Estimates, from a fitted model

# ML-estimated band gap E_g [eV]; ML-estimated volume per atom [Å³]
K2Te0.9Sn0.1I6 1.4 42.0
Sn2SbS0.87Se1.13I3 [Cmcm] 1.5 33.4
Ge2Si 1.0 21.7
BNaO8W2 3.8 12.25
Hg0.99Al0.01O 2.2 16.06
NaPO6 5.0 13.78
ZnN2 3.2 12.82
Y6.3Ho0.7O5F11 [C2] 7.5 13.32